Values estimated by a neural network for materials that may not exist (not first-principles results):

Q: What does ML-r²SCAN+rVV10 with HSE06 band edges give for a selenium vacancy in barium cadmium beryllium selenide (Ba$_2$Cd$_2$BeSe$_5$) in #119 (in the growth regime where the defect forms most readily) (remark: further charges may be stable)?
A: The E$_f$(q = +2, E$_F$ = E$_{VBM}$) is -1.03 eV.

Task: estimate the ML-r²SCAN with HSE06 band edges result for a bismuth vacancy in Bi$_6$Ti$_3$SO$_{18}$ in #1 (in the growth regime where the defect forms most readily) (remark: further charges may be stable).
Answer: E$_f$(q = +2, E$_F$ = E$_{VBM}$) 2.48 eV

Q: What does ML-r²SCAN with HSE06 band edges give for a lithium vacancy in Li$_8$SbNb$_7$O$_{24}$ in #146 (in the growth regime where the defect forms most readily) (remark: further charges may be stable)?
A: The E$_f$(q = +2, E$_F$ = E$_{VBM}$) is 0.14 eV.

Task: estimate the ML-r²SCAN+rVV10 with HSE06 band edges result for a zinc vacancy in defect chalcopyrite zinc aluminum telluride (in the growth regime where the defect forms most readily) (remark: further charges may be stable).
Answer: E$_f$(q = +2, E$_F$ = E$_{VBM}$) 1.62 eV

Task: estimate the ML-r²SCAN with HSE06 band edges result for S on Zn's site in HgZnS2 in P-4m2 (in the growth that favours it most) (remark: further charges may be stable).
Answer: E$_f$(q = +2, E$_F$ = E$_{VBM}$) 0.92 eV

Q: What does ML-r²SCAN with HSE06 band edges give for interstitial O in CaSnO3 in Pm-3m (in the growth that favours it most) (remark: further charges may be stable)?
A: The E$_f$(q = +2, E$_F$ = E$_{VBM}$) is 1.58 eV.

Task: estimate the ML-r²SCAN with HSE06 band edges result for a nitrogen-for-oxygen substitution in lanthanum yttrium gallium oxide (LaYGa$_2$O$_6$) in #26 (in the growth regime where the defect forms most readily) (remark: further charges may be stable).
Answer: E$_f$(q = +2, E$_F$ = E$_{VBM}$) -0.33 eV

Task: estimate the ML-r²SCAN with HSE06 band edges result for an oxygen vacancy in barium germanate in #14 (in the growth regime where the defect forms most readily) (remark: further charges may be stable).
Answer: E$_f$(q = +2, E$_F$ = E$_{VBM}$) -3.76 eV

Task: estimate the ML-r²SCAN+rVV10 with HSE06 band edges result for a phosphorus-on-cadmium antisite defect in Li$_2$Cd$_3$Ge$_3$P$_8$ in #73 (in the growth regime where the defect forms most readily) (remark: further charges may be stable).
Answer: E$_f$(q = +2, E$_F$ = E$_{VBM}$) 0.88 eV

Task: estimate the ML-r²SCAN+rVV10 with HSE06 band edges result for interstitial antimony in half-Heusler GdNiSb (in the growth regime where the defect forms most readily) (remark: further charges may be stable).
Answer: E$_f$(q = +2, E$_F$ = E$_{VBM}$) 3.62 eV

Task: estimate the ML-r²SCAN with HSE06 band edges result for a nitrogen-for-oxygen substitution in indium tungsten oxide (In$_6$WO$_{12}$) in #148 (in the growth regime where the defect forms most readily) (remark: further charges may be stable).
Answer: E$_f$(q = +2, E$_F$ = E$_{VBM}$) -0.47 eV

Q: What does ML-r²SCAN+rVV10 with HSE06 band edges give for Sn vacancy in BeSnSbP in Cc (in the growth that favours it most) (remark: further charges may be stable)?
A: The E$_f$(q = +2, E$_F$ = E$_{VBM}$) is 2.20 eV.

Task: estimate the ML-r²SCAN with HSE06 band edges result for a phosphorus-for-oxygen substitution in aluminum molybdate in #60 (in the growth regime where the defect forms most readily) (remark: further charges may be stable).
Answer: E$_f$(q = +2, E$_F$ = E$_{VBM}$) -0.26 eV

Task: estimate the ML-r²SCAN with HSE06 band edges result for a beryllium-on-phosphorus antisite defect in chalcopyrite BeSiP$_2$ (in the growth regime where the defect forms most readily) (remark: further charges may be stable).
Answer: E$_f$(q = +2, E$_F$ = E$_{VBM}$) 2.11 eV

Task: estimate the ML-r²SCAN+rVV10 with HSE06 band edges result for interstitial phosphorus in Sr$_4$SiP$_4$ in #218 (in the growth regime where the defect forms most readily) (remark: further charges may be stable).
Answer: E$_f$(q = +2, E$_F$ = E$_{VBM}$) 1.02 eV

Task: estimate the ML-r²SCAN with HSE06 band edges result for a silicon vacancy in BaMg$_2$Si$_2$O$_7$ in #63 (in the growth regime where the defect forms most readily) (remark: further charges may be stable).
Answer: E$_f$(q = +2, E$_F$ = E$_{VBM}$) 2.61 eV